{"compound": "Au3Bi5Sb", "space_group": "No. 157", "system": "(11-23) face", "method": "ML-r2SCAN+rVV10", "surface energy γ [J/m^2]": 0.57}
{"compound": "NaCu2S2", "space_group": "P-3m1", "system": "(20-21) surface", "method": "ML-DFT (r2SCAN)", "surface energy γ [J/m^2]": 0.38}